monoclinic AuSnTe (gold tin telluride) (P2₁/c, no. 14) by ML-r2SCAN+rVV10 => Debye temperature 169 K